La(111) deposited on HfSiO4(100); ML-r2SCAN+rVV10 (remark: this method failed a lab check); work of separation: 1.3 J/m²
Pb(111) on LaScO3(010) (orthorhombic perovskite structure); ML-r2SCAN+rVV10 (remark: this method failed a lab check); work of separation: 1.0 J/m²
CuAu(101) deposited on Sr2TiO4(001); ML-r2SCAN+rVV10 (remark: this method failed a lab check); work of separation: 0.9 J/m²
Ru(0001) on WSi2(101) (molybdenum disilicide structure); ML-r2SCAN+rVV10 (remark: this method failed a lab check); work of separation: 4.7 J/m²